Estimates for ideal, clean interfaces

According to ML-r2SCAN+rVV10, orthorhombic scandium monogermanide (010)/monoclinic niobium ditelluride (20-1) has a work of interfacial separation of 1.22 J/m2. At the ML-r2SCAN+rVV10 level, P-4m2 AlInP2(100) [zincblende (110)] on I-4 ZnIn2Se4(100) shows a work of interfacial separation of 0.65 J/m2. At the ML-r2SCAN+rVV10 level, orthorhombic LaRh(010)/tetragonal Mo3B2(100) shows a work of interfacial separation of 2.51 J/m2. According to ML-r2SCAN+rVV10, P-3m1 PtTe2(0001) on Pm-3m FeNi3(100) has a work of interfacial separation of 2.11 J/m2.